Predictions of a model fitted to DFT for real and hypothetical materials.

Q: What does ML-DFT (r2SCAN) give for Ag2Th2SiO8H2 [P1, triclinic]?
A: The Poisson coefficient is 0.354.

Q: What does ML-r2SCAN+U give for Mg2Ni3SbO8 [R-3m, rhombohedral]?
A: The Poisson coefficient is 0.324.

Task: estimate the ML-r2SCAN+U result for Fe2AlY4 [P41].
Answer: Poisson coefficient 0.291

Q: What does ML-DFT (r2SCAN) give for Mg2NiIn2 [I41/amd, tetragonal]?
A: The Poisson coefficient is 0.321.

Task: estimate the ML-DFT (r2SCAN) result for La2AgCu [P4/mmm, tetragonal].
Answer: Poisson coefficient 0.342

Task: estimate the ML-DFT (r2SCAN) result for V5Bi3N [P63/m, hexagonal].
Answer: Poisson coefficient 0.234

Task: estimate the ML-DFT (r2SCAN) result for Sr3SiCu [P21/m].
Answer: Poisson coefficient 0.265

Q: What does ML-r2SCAN+U give for Rh3MoF9 [Cc, monoclinic]?
A: The Poisson coefficient is 0.293.

Task: estimate the ML-DFT (r2SCAN) result for SiZrPdAl [F-43m, cubic].
Answer: Poisson coefficient 0.375

Q: What does ML-DFT (r2SCAN) give for Zr6AlAs [Pm-3, cubic]?
A: The Poisson coefficient is 0.313.

Task: estimate the ML-r2SCAN+rVV10 result for InSiSe3 [P-31m, trigonal].
Answer: Poisson coefficient 0.265

Task: estimate the ML-DFT (r2SCAN) result for N4NiCu [P4/mmm, tetragonal].
Answer: Poisson coefficient 0.336